Surrogate-model predictions

We ran estimated r2SCAN+rVV10 on an orthorhombic WP<sub>2</sub>(010)/cubic LiI(100) stack (remark: this method failed a lab check: work of separation) and found that its work of separation is 0.21 J m⁻².
We ran estimated r2SCAN+rVV10 on a trigonal NiTe<sub>2</sub>(0001)/cubic PrPt<sub>2</sub>(100) stack and found that its work of separation is 1.78 J m⁻².